Machine-learning estimates for possibly hypothetical materials.

With ML-r2SCAN+D3, we obtain for amorphous Ge9Si6Te85 (remark: a learned potential made the glass) a per-atom formation energy of 0.09 eV per atom.
Calculations on amorphous Si83Ta17 oxynitride with 18% N with ML-r2SCAN meta-GGA (remark: a learned potential made the glass) yield a per-atom formation energy of -2.50 eV per atom.
With ML-r2SCAN meta-GGA, we obtain for amorphous Si95Y5 oxide (remark: a learned potential made the glass) a per-atom formation energy of -2.95 eV per atom.
With ML-r2SCAN+D3, we obtain for amorphous Ge11Se89 (remark: a learned potential made the glass) a per-atom formation energy of 0.00 eV per atom.
Calculations on amorphous YSiTiOxNy (Y:Si:Ti = 50:43:7, O:N = 69:31) with ML-r2SCAN meta-GGA (remark: a learned potential made the glass) yield a per-atom formation energy of -2.77 eV per atom.
Calculations on amorphous Al0.59Si0.32La0.09O1.66 with ML-r2SCAN meta-GGA (remark: a learned potential made the glass) yield a per-atom formation energy of -3.12 eV per atom.
With ML-r2SCAN meta-GGA, we obtain for amorphous Al57Mg31Si12 oxide (remark: a learned potential made the glass) a per-atom formation energy of -3.03 eV per atom.
Calculations on amorphous Ga4Se85Si11 with ML-r2SCAN+D3 (remark: a learned potential made the glass) yield a per-atom formation energy of -0.12 eV per atom.
Calculations on amorphous AlSiOxNy (Al:Si = 59:41, O:N = 67:33) with ML-r2SCAN meta-GGA (remark: a learned potential made the glass) yield a per-atom formation energy of -2.35 eV per atom.
With ML-r2SCAN+D3, we obtain for amorphous Ga10Se32Si50Te8 (remark: a learned potential made the glass) a per-atom formation energy of -0.22 eV per atom.
With ML-r2SCAN meta-GGA, we obtain for amorphous Si79Mg11Al10 oxide (remark: a learned potential made the glass) a per-atom formation energy of -2.93 eV per atom.
With ML-r2SCAN meta-GGA, we obtain for amorphous TaSiOxNy (Ta:Si = 57:43, O:N = 60:40) (remark: a learned potential made the glass) a per-atom formation energy of -2.07 eV per atom.